Machine-learning estimates, not calculations

With estimated r2SCAN+rVV10, we obtain for Nb(110)/ζ-Fe2N-structured V$_2$C(110) (remark: this method has passed no lab check, and failed one on pairs that react) a work of separation of 4.5 J/m². With estimated r2SCAN+rVV10, we obtain for Pm-3m PrMg(111) on Pm-3m Cu3Au(111) a work of separation of 2.5 J/m². With estimated r2SCAN+rVV10, we obtain for monoclinic Pt$_6$Si$_5$(001)/tetragonal CsAgO(110) (remark: this method failed a lab check: work of separation) a work of separation of 0.8 J/m². Calculations on cubic PtSn$_2$(111)/cubic ZrRu(110) with estimated r2SCAN+rVV10 yield a work of separation of 2.4 J/m². With estimated r2SCAN+rVV10, we obtain for tetragonal BaO$_2$(110)/cubic ZnTe(111)B a work of separation of 0.5 J/m². Calculations on monoclinic Pt$_3$Si(11$\bar{1}$)/rhombohedral Tl$_2$O(0001) with estimated r2SCAN+rVV10 (remark: this method failed a lab check: work of separation) yield a work of separation of 1.2 J/m². Calculations on rhombohedral CuAlO$_2$(01$\bar{1}$2)/cubic AlP(110) with estimated r2SCAN+rVV10 yield a work of separation of 0.7 J/m². With estimated r2SCAN+rVV10, we obtain for Al(001)/TiO$_2$(001) (brookite type) (remark: this method failed a lab check: a work of adhesion's change between two substrates) a work of separation of 1.3 J/m². With estimated r2SCAN+rVV10, we obtain for I41/amd Mo2N(001) on I-42d CuInTe2(110) (remark: this method failed a lab check: work of separation) a work of separation of 1.8 J/m². With estimated r2SCAN+rVV10, we obtain for R-3c AlF3(0001) on I4/mmm Sr4P2O(101) a work of separation of 1.9 J/m². With estimated r2SCAN+rVV10, we obtain for tetragonal TaP(001)/monoclinic HfTe$_3$(001) a work of separation of 2.8 J/m². Calculations on orthorhombic perovskite SrNbO$_3$(100)/hexagonal TaB$_2$(0001) with estimated r2SCAN+rVV10 yield a work of separation of 2.9 J/m².